Predictions of a model fitted to DFT for possibly hypothetical materials (not first-principles results)

Calculations on hexagonal YSF(0001) on a monoclinic MnPS₃(001) substrate with ML-r2SCAN+rVV10 with HSE06 band edges yield a VBO (film − the substrate) of 0.2 eV.

Calculations on the interface between Y₅Si₃ and CdSe(000-1) with ML-r2SCAN with HSE06 band edges (remark: this method failed a lab check) yield a φ_Bn of -0.2 eV.

Calculations on ScAu2Ga (space group Cmcm) with ML-r2SCAN+rVV10 yield an estimated band gap of 0.0 eV.

With ML-r2SCAN+rVV10, we obtain for monoclinic YTl₂Se₄ (20-1) (space group C2/m, #12) an E_surf of 0.3 J/m².

Calculations on Mg on Al's site in AlN (space group P63mc) with an ML model of the study of a defect (r2SCAN, against HSE06's band edges, with one trapped carrier's self-interaction removed) (remark: further charges may be stable) yield a ΔE_f of the defect at midgap under optimal growth conditions for its formation of 0.5 eV.

With ML-r2SCAN meta-GGA, we obtain for tetragonal Sc₂In₃Sn (space group P4mm, #99) a bulk elastic modulus of 68 GPa.

Calculations on rhombohedral MgAl₄As₄S (11-20) (space group R3m, #160) with ML-r2SCAN meta-GGA yield an ionization potential of 5.6 eV.

Calculations on rhombohedral InIr₃O₈ (space group R-3c, #167) with ML-r2SCAN+U yield an enthalpy of formation of -1.0 eV per atom.